Properties predicted by machine learning for materials that may not exist (not simulated directly)

When LaNi3 on Ge(110) is calculated with ML-r2SCAN with HSE06 band edges (remark: this method failed a lab check), the electron injection barrier is 0.56 eV.
We ran ML-BEEF-vdW, on RPBE's structures on the (010) surface of Sc3TiO (Cm) and found that its ΔE_ads of H* (DFT, BEEF-vdW) is -1.08 eV.